Output of a DFT surrogate for real and hypothetical materials (not simulated directly).

| compound | symmetry | case | theory | VBM depth below vacuum [eV] |
|---|---|---|---|---|
| Ba3NSb (10-10) | P63/mmc, hexagonal | - | ML-r2SCAN+rVV10 | 3.3 |
| Ca2GeS4 | I-42m | (001) surface | ML-r2SCAN+rVV10 | 6.4 |